Estimates, from a fitted model

ML-estimated Debye temperature θ_D [K]:
YCu1.84Co0.16Bi2Se2O4, 236
Cr2.07Al2.898Ni0.9804Co0.0516, 563
MgPdGe0.1Sb0.9, 277
Nd2Se7Ti2, 242
Cu3N2SiTm3, 369
B2Co2GeNd, 451
Al2C2FeGeZr, 529
HfIr2Sn (space group I4/mmm), 255
As10Be3Mg2Sn3Sr4, 281
YRu4Si12, 574
Au0.13Pt0.87Te2, 198
GdRhS2, 273
Eu2Pt2O7 (space group Fd-3m), 368
Bi2Os, 185
AuZr, 267
Pd0.66Mn0.34, 307
As3Re7, 356
GdO2SY, 389
Zr5Si2.46Pd0.54, 380
Sr2MgTe0.1W0.9O6, 454
Si2As, 397
LuNaO8Te2, 370
Ru0.11In0.89, 181
AsBaIn3, 178
CeGe12Pd4, 245
Ge6NbZr5, 405
LuTi2, 256
CGa2LaPt2, 274
AlTiPC3, 727
AlFe2Sn, 423
NiPb2, 166
BeBi2Ni2Si, 238